These calculated values have been blurred a little, so none is exact.

Approximate r2SCAN | interstitial Na at the Si0.75Ge0.25/Si(110) interface (incorporated dose: 1.19x10^14 at/cm2) (remark: the alloy is an ordered stand-in) | partition energy (inside Si0.75Ge0.25 less inside Si) | -0.1 eV
Our approximate HSE06 estimate of the partition energy (inside Si0.75Ge0.25 less inside Si) for Li as an interstitial at the interface of Si0.75Ge0.25 on Si(001) (1.69×10¹⁴ per cm²) (remark: the alloy is an ordered stand-in) is -0.07 eV.
Applied to substitutional P on the N site at the Al0.25Ga0.75N/GaN(0001) interface (incorporated dose: 2.85x10^14 at/cm2), approximate r2SCAN gives the partition energy (inside Al0.25Ga0.75N less inside GaN) as 0.4 eV.
When interstitial Li at the Si0.5Ge0.5/Si(001) interface (incorporated dose: 1.69x10^14 at/cm2) (remark: the alloy is an ordered stand-in) is treated with approximate HSE06, the partition energy (inside Si0.5Ge0.5 less inside Si) is about -0.2 eV.
What does approximate r2SCAN give for the partition energy (inside Si0.5Ge0.5 less inside Si) of indium occupying Ge or Si lattice sites at the interface of Si0.5Ge0.5 on (001)-oriented silicon (incorporated dose: 1.69x10^14 at/cm2) (remark: the alloy is an ordered stand-in)? -0.4 eV.
Here the partition energy (inside Si less inside Si0.75Ge0.25) for the Si-on-Si0.75Ge0.25(001) heterojunction with Al incorporated on an interfacial Ge or Si lattice site (incorporated dose: 1.66x10^14 at/cm2) (remark: the alloy is an ordered stand-in) is given by approximate HSE06 as 0.21 eV.
The approximate r2SCAN prediction for the partition energy (inside Si less inside Si0.75Ge0.25) of the Si-on-Si0.75Ge0.25(001) heterojunction with S incorporated on an interfacial Ge or Si lattice site (incorporated dose: 1.66x10^14 at/cm2) (remark: the alloy is an ordered stand-in) is -0.02 eV.
If approximate HSE06 is used for interstitial H at the Si0.5Ge0.5/Ge(001) interface (incorporated dose: 1.55x10^14 at/cm2) (remark: the alloy is an ordered stand-in), the resulting partition energy (inside Si0.5Ge0.5 less inside Ge) is -0.23 eV.
The approximate r2SCAN prediction for the partition energy (inside Al0.5Ga0.5As less inside GaAs) of substitutional Sb on the As site at the Al0.5Ga0.5As/GaAs(001) interface (incorporated dose: 1.56x10^14 at/cm2) is about 0.15 eV.
In the approximate r2SCAN description of substitutional N on the P site at the In0.5Al0.5P/In0.5Ga0.5P(001) interface (incorporated dose: 1.55x10^14 at/cm2), the partition energy (inside In0.5Al0.5P less inside In0.5Ga0.5P) is about -0.61 eV.
For substitutional P on the N site at the Al0.25Ga0.75N/GaN(0001) interface (incorporated dose: 2.85x10^14 at/cm2), the approximate r2SCAN partition energy (inside Al0.25Ga0.75N less inside GaN) is 0.2 eV.
If you need the partition energy (inside Al0.5Ga0.5As less inside GaAs) for Zn in place of Al or Ga at the interface of Al0.5Ga0.5As on GaAs(001) (1.56×10¹⁴ per cm²), approximate r2SCAN gives 0.14 eV.
According to approximate HSE06, the partition energy (inside Ge less inside Si) for Te in place of Ge or Si at the interface of Ge on Si(110) (1.59×10¹⁴ per cm²) equals -0.38 eV.
Approximate r2SCAN | Se in place of As at the interface of In0.25Ga0.75As on GaAs(001) (1.56×10¹⁴ per cm²) | partition energy (inside In0.25Ga0.75As less inside GaAs) | about -0.2 eV
Property: partition energy (inside Ge less inside Si); system: H as an interstitial at the interface of Ge on Si(001) (1.69×10¹⁴ per cm²); approximate r2SCAN value: about 0.26 eV.
What does approximate HSE06 give for the partition energy (inside Si0.75Ge0.25 less inside Si) of antimony occupying Ge or Si lattice sites at the interface of Si0.75Ge0.25 on (001)-oriented silicon (incorporated dose: 1.69x10^14 at/cm2) (remark: the alloy is an ordered stand-in)? about -0.1 eV.
The partition energy (inside Al0.5Ga0.5As less inside GaAs) that approximate HSE06 assigns to Zn in place of Al or Ga at the interface of Al0.5Ga0.5As on GaAs(001) (1.56×10¹⁴ per cm²) is about 0.2 eV.
The partition energy (inside Si0.5Ge0.5 less inside Si) obtained with approximate HSE06 for As in place of Ge or Si at the interface of Si0.5Ge0.5 on Si(110) (1.19×10¹⁴ per cm²) (remark: the alloy is an ordered stand-in) is about -0.09 eV.
